Machine-learning estimates, not calculations

Compound; Case; Method; Complex binding energy for total charge +3 [eV]
monoclinic HfO2; nearest-neighbor pair of an extra, interstitial N atom and a Li_i interstitial; ML-HSE06; -0.17